# Values estimated by a neural network (not simulated directly)

Calculations on HfAg2O3 [P6_3] with ML-HSE06 yield a predicted band gap of 2.51 eV.
Calculations on ThPdS2 [P-6m2] with ML-HSE06 yield a predicted band gap of 0.71 eV.
With ML-HSE06, we obtain for Mg5I2O12 [P312] a predicted band gap of 4.28 eV.
Calculations on Pu3CeIn4S8 [R-3m] with ML-HSE06 yield a predicted band gap of 1.82 eV.